Rough figures, taken from calculations and perturbed at random

Formula, Symmetry, Case, Method, Result
HfO2, Pca21, N at a site normally held by O directly beside C substituting for O, approximate HSE06, energy of the 0/-1 transition below the conduction band bottom 2.22 eV
bixbyite In2O3, Ia-3, first-neighbour pair formed by the O interstitial and Ga substituting for In, approximate HSE06, binding energy when E_F lies at the conduction band's bottom 0.48 eV
sapphire (Al2O3), -, F_O-Hf_Al pair, approximate HSE06, 0/-1 thermodynamic level (from VBM) 6.8 eV
monoclinic ZrO2, P21/c, single N atom replacing O with the N-on-O substitution as its nearest neighbour, approximate HSE06, distance of the +3/+2 level below the conduction band 2.77 eV